Estimated by a model fitted to DFT

Crystal, Space group, System, Theory, Migration barrier [eV]
CSi, "P63mc, hexagonal", "migration of the Ru_Si–v_Si pair, 4H, charge state 0", ML-predicted r2SCAN, 4.78